the Pm-3m LaPd3(111)/Fm-3m NbN(100) interface was studied in ML-r2SCAN+rVV10 (remark: this method failed a lab check), where its work of separation per unit area equals 1.95 J/m^2. Within ML-r2SCAN+rVV10, the Im-3m Ta(110)/P4/mmm NbRu(111) interface (remark: this method failed a lab check) is found to have a work of separation per unit area of 5.14 J/m^2. Within ML-r2SCAN+rVV10, the Fm-3m BaO(100)/P6/mmm VB2(10-11) interface (remark: this method failed a lab check) is found to have a work of separation per unit area of 0.90 J/m^2. the P63/mmc Ti2AlC(0001)/P-3m1 CaMg2Bi2(0001) interface was studied in ML-r2SCAN+rVV10 (remark: this method failed a lab check), where its work of separation per unit area equals 2.05 J/m^2.